Estimates for ideal, clean interfaces

crystal, theory, work of separation [J/m²]
cubic La2Sn2O7(100)/tetragonal SrWO4(001) stack, ML-estimated r2SCAN+rVV10, 1.2